A machine-learned model estimated all of the following values to approximate the stated functional; they are not calculations or measurements. Some random noise has been added.

Going by surrogate HSE06, the neutral-state binding energy for one Cd atom in place of a host Si atom paired with Zn at an interstitial site at nearest-neighbour distance in 3C-SiC should be 3.1 eV.
Result for Al occupying one W site as a nearest neighbour of the Cl_Se substitutional defect in WSe2 (P63/mmc), surrogate HSE06 level, complex binding energy (sum of the two neutral formation energies minus that of the neutral pair): about 2.03 eV.
For a single Hf vacancy and the Si monovacancy in adjacent positions in the hafnon, HfSiO4 lattice, surrogate HSE06 gives the pairing energy (isolated neutral defects minus neutral pair, positive if bound) as 3.2 eV.
In the case of F at a site normally held by O adjacent to B at an interstitial site in Al2O3 (R-3c), the pair stabilization energy (energy saved by combining two neutral defects into a neutral complex) from surrogate HSE06 is 0.37 eV.
For S occupying one O site in the first coordination shell of Cd substituting for Ge in quartz-type GeO2, surrogate HSE06 gives the binding energy (cost of moving the two defects far apart, all species neutral) as about 2.70 eV.
The value we adopt for the surrogate HSE06 pair binding energy (neutral charge states, negative if unbound) of a pair of adjacent defects in monolayer WSe2 comprising the Au_W substitutional defect and a single W adatom is 4.6 eV.
The surrogate HSE06 result for the pair binding energy (energy of the isolated neutral defects minus that of the neutral pair) of Ni substituting for C immediately neighbouring one In atom in place of a host C atom in diamond is 2.5 eV.
For the pair binding energy of Se on the S sublattice adjacent to Br occupying one S site in bulk 2H-MoS2 (remark: all defects neutral), surrogate HSE06 yields 0.27 eV.
The defect binding energy (pair and separate parts all uncharged, positive means bound) for the first-neighbour pair formed by a single Cu atom replacing Si and the V_C defect in SiC (P63mc), according to surrogate HSE06, is 4.97 eV.
For the pair dissociation energy (energy needed to split the neutral pair into isolated neutral defects) of a defect pair in rutile GeO2 with Cu at an interstitial site next to As substituting for Ge, surrogate HSE06 yields 0.23 eV.
For As at a site normally held by Mo adjacent to a single H adatom in monolayer MoTe2 (remark: all defects neutral), the pair binding energy expected from surrogate HSE06 is about 1.6 eV.
For the Mn_i defect immediately neighbouring interstitial Ta in cubic BN, the neutral complex binding energy at the surrogate HSE06 level of theory is 3.2 eV.
